Learned estimates of DFT results for possibly hypothetical materials (not first-principles results)

Task: estimate the ML-r2SCAN+rVV10 result for AgHgCdInTe4 (102) in I-4.
Answer: specific surface energy 0.37 J/m2